# Surrogate-model predictions for real and hypothetical materials

We ran ML-r2SCAN on intermetallic Sr$_2$CaGa$_2$ [P4/mbm] and found that its E$_f$ is -0.36 eV per atom.
We ran ML-r2SCAN on IrVO$_4$ (iridium vanadium oxide) [Cmmm] and found that its E$_f$ is -1.77 eV per atom.
We ran ML-r2SCAN on CaGa3Pd2PtRh [I4/mmm] and found that its E$_f$ is -0.78 eV per atom.
We ran ML-r2SCAN on Ru$_2$NiB (ruthenium nickel boride) [Pm] and found that its E$_f$ is -0.09 eV per atom.
When YCo$_2$RhC (yttrium cobalt rhodium carbide) [P4/mmm] is calculated with ML-r2SCAN, the E$_f$ is -0.23 eV per atom.
When intermetallic Cr$_3$Pt$_2$ [I4/mmm] is calculated with ML-r2SCAN, the E$_f$ is -0.26 eV per atom.
When AuAs$_3$O$_9$ [C2/c] is calculated with ML-r2SCAN, the E$_f$ is -0.96 eV per atom.
We ran ML-r2SCAN on intermetallic NiAg$_{15}$Pd$_2$Au$_6$ [Cm] and found that its E$_f$ is -0.03 eV per atom.
We ran ML-r2SCAN on Ti4MoN4 [P-3m1] and found that its E$_f$ is -1.65 eV per atom.
When Cd3O5 [C2/c] is calculated with ML-r2SCAN+U, the E$_f$ is -0.73 eV per atom.
When CuBiW$_2$O$_8$ (copper bismuth tungsten oxide) [P2/c] is calculated with ML-r2SCAN, the E$_f$ is -1.88 eV per atom.
We ran ML-r2SCAN+rVV10 on InNa$_7$Se$_{11}$ (indium sodium selenide) [P1] and found that its E$_f$ is -0.84 eV per atom.
We ran ML-r2SCAN on intermetallic Ca$_2$Pd$_3$Pt [I4/m] and found that its E$_f$ is -0.68 eV per atom.
We ran ML-HSE06 on FeIn$_4$N$_5$ (iron indium nitride) [I$\bar{4}$m2] and found that its E$_f$ is 0.07 eV per atom.
We ran ML-r2SCAN on NaBaP$_3$O$_6$N$_3$H$_3$ [C2/m] and found that its E$_f$ is -1.81 eV per atom.
We ran ML-r2SCAN on YHfSc3H10 [P212121] and found that its E$_f$ is -0.67 eV per atom.